Machine-learning estimates for possibly hypothetical materials

formula	method	remark	Young's modulus [GPa]
a-Ga₂₈.₆Si₉.₅O₆₁.₉	ML-r²SCAN+rVV10	a learned potential made the glass	93